Estimates for ideal, clean interfaces

Formula, Functional, Remark, Work of separation [J/m²]
P-3m1 Ta2C(01-11) on Pbca ZnAs(010), ML-predicted r2SCAN+rVV10, this method failed a lab check: work of separation, 2.1
orthorhombic Zn2SnO4(001) [spinel (100)]/cubic BaZrO3(100) stack, ML-predicted r2SCAN+rVV10, -, 1.9
CoAl(110)/Ta-terminated aluminium diboride-type TaB2(0001), ML-predicted r2SCAN+rVV10, "this method has passed no lab check, and failed one on pairs that react", 4.9
α-Pt2Si(112)/Pu2C3-type Y2C3(110) stack, ML-predicted r2SCAN+rVV10, -, 2.8
cubic V3Ge(100)/B2 TiRe(100) stack, ML-predicted r2SCAN+rVV10, -, 5.8
sulvanite-type Cu3TaTe4(110)/cubic GaAs(110) stack, ML-predicted r2SCAN+rVV10, -, 0.7
rhombohedral Bi4Se3(0001)/Td-TaIrTe4(001) stack, ML-predicted r2SCAN+rVV10, -, 0.3
MoSi2-type TaNi2(001)/orthorhombic SrRuO3(010) stack, ML-predicted r2SCAN+rVV10, -, 3.4